Surrogate-model predictions

crystal; theory; remark; result
Pn-3m Cu2O(111) on P63/mmc Al5C3N(0001); estimated r²SCAN+rVV10; -; ideal work of separation (W_sep) 1.28 J m-2
P-62m Pd2Si(10-10) on I41/amd TbVO4(110); estimated r²SCAN+rVV10; this method failed a lab check: work of separation; ideal work of separation (W_sep) 1.09 J m-2
orthorhombic Ni2Si(100)/W(100) (Pm-3n) interface; estimated r²SCAN+rVV10; -; ideal work of separation (W_sep) 5.3 J m-2
Rh(111) deposited on rock salt-structured HfC(110); estimated r²SCAN+rVV10; this method has passed no lab check, and failed one on pairs that react; separation work 5.12 J m-2